Machine-learning estimates, not calculations

1. I4/mmm Ba2ZnN2(001) on P3121 Te(10-10): estimated r2SCAN+rVV10 work of separation 0.66 J/m²
2. P4/mbm Mo3B2(201) on P-3m1 TiSe2(0001): estimated r2SCAN+rVV10 work of separation 1.36 J/m²
3. CaGa2As2 (10-14) [R-3m] on barium peroxide (001) [I4/mmm]: estimated r2SCAN+rVV10 work of separation 0.76 J/m²
4. copper gallium telluride (110) [I-42d] on calcium titanate (100) [Pnma]: estimated r2SCAN+rVV10 work of separation 0.38 J/m²
5. nickel disilicide (111) [Fm-3m] on Ba3SnO (111) [Pm-3m]: estimated r2SCAN+rVV10 work of separation 1.96 J/m²
6. copper tungsten sulfide (001) [I-42m] on copper tantalum sulfide (110) [P-43m]: estimated r2SCAN+rVV10 work of separation 0.48 J/m²
7. Ru2B3 (10-10) [P63/mmc] on hafnium silicate (100) [I41/amd]: estimated r2SCAN+rVV10 (remark: this method failed a lab check: work of separation) work of separation 1.04 J/m²
8. Te3SeO8 (001) [P-1] on cadmium sulfide (110) [F-43m]: estimated r2SCAN+rVV10 work of separation 0.22 J/m²
9. C2/m TaAs2(20-1) on F-43m BeS(100): estimated r2SCAN+rVV10 (remark: this method failed a lab check: work of separation) work of separation 0.78 J/m²
10. LaPd3 (111) [Pm-3m] on gold (100) [Fm-3m]: estimated r2SCAN+rVV10 work of separation 2.68 J/m²
11. ZrNi3 (10-10) [P63/mmc] on TbHg (110) [Pm-3m]: estimated r2SCAN+rVV10 work of separation 3.21 J/m²
12. yttrium diboride (10-10) [P6/mmm] on PtTe (0001) [R-3m]: estimated r2SCAN+rVV10 work of separation 2.03 J/m²
13. molybdenum digermanide (101) [Pnma] on praseodymium oxytelluride (101) [I4/mmm]: estimated r2SCAN+rVV10 (remark: this method failed a lab check: work of separation) work of separation 1.15 J/m²
14. Pm-3m LaPd3(100) on P6/mmm TaB2(10-11): estimated r2SCAN+rVV10 work of separation 3.25 J/m²
15. Fm-3m Ag(111) on P6/mmm HfB2(0001): estimated r2SCAN+rVV10 work of separation 3.52 J/m²
16. TbHg (110) [Pm-3m] on aluminum (111) [Fm-3m]: estimated r2SCAN+rVV10 work of separation 1.99 J/m²
17. LaGa2 (0001) [P6/mmm] on Nb5Te4 (110) [I4/m]: estimated r2SCAN+rVV10 work of separation 1.51 J/m²
18. titanium monosilicide (001) [Pnma] on tungsten mononitride (0001) [P-6m2]: estimated r2SCAN+rVV10 work of separation 5.14 J/m²
19. barium germanate (001) [P212121] on magnesium oxide (100) [Fm-3m]: estimated r2SCAN+rVV10 work of separation 0.74 J/m²
20. Pmmn Cu3Al(021) on Im-3m Cr(100): estimated r2SCAN+rVV10 work of separation 2.77 J/m²
21. Fm-3m Pd(100) on P42/mnm MoO2(001): estimated r2SCAN+rVV10 work of separation 2.13 J/m²
22. ThRh3 (100) [Pm-3m] on TiPtGe (100) [F-43m]: estimated r2SCAN+rVV10 (remark: this method failed a lab check: work of separation) work of separation 4.1 J/m²
23. Ti3O (10-11) [P-31c] on tungsten mononitride (0001) [P-6m2]: estimated r2SCAN+rVV10 work of separation 5.72 J/m²
24. P63mc ZnO(11-20) on Fd-3m La2Sn2O7(100): estimated r2SCAN+rVV10 work of separation 1.4 J/m²